Formula; Space group; Case; Functional; Remark; Result
tetragonal ScTi₂Sb; P4₂/mmc; -; ML-r2SCAN; -; compression modulus 93 GPa
orthorhombic SrSi₂O₅; Pnma; -; ML-r2SCAN; -; modulus of rigidity (G) 35.6 GPa
a-AsPTe (atomic ratio As:P:Te = 22:4:74); -; -; ML-r²SCAN+rVV10; a learned potential made the glass; material density 5.47 g/cm^3
cubic Pd₇Ni; Fm-3m; -; ML-HSE06; -; estimated VBM–CBM gap 0.00 eV
cubic RhPdCuIn; F-43m; -; ML-r2SCAN; -; unscreened plasma frequency 5.15 eV
HoCuS2; Pnma; Mg on Ho's site, in the growth that favours it most; ML-r²SCAN with HSE06 band edges; further charges may be stable; ΔH_f (E_F = E_VBM + E_g/2) -0.01 eV
orthorhombic TbFeSi₂Ru; Pna2₁; -; ML-r2SCAN; -; ρ(300 K) 64 micro-ohm cm
amorphous Fe18Co52B20Nb10; -; -; ML-r2SCAN; "a learned potential made the glass; the modulus is about 15% above a fully relaxed glass's"; Young's modulus 181 GPa
largely disordered TaY in contact with amorphous HfSiO₄, with 2 O/nm² at the interface; -; -; ML-r2SCAN; a learned potential made the glass; rigid work of separation 3.30 J/m2
Sr₀.₅Pb₀.₅Zr₀.₇₅Hf₀.₂₅O₃/Ag₀.₅K₀.₅NbO₃ interface, (001) orientation, at the in-plane lattice constant of BaSn₀.₅Ge₀.₅O₃; -; -; an ML model of a dielectric-dependent hybrid + spin-orbit coupling; this method failed a lab check; electron barrier from the first layer into the second layer -1.98 eV
LiLu2CuSe4; Pm; -; ML-HSE06; -; estimated VBM–CBM gap 2.07 eV
a-GaGeSiTe (atomic ratio Ga:Ge:Si:Te = 3:21:20:56); -; -; ML-r²SCAN+D3; a learned potential made the glass; ΔE_form 0.03 eV per atom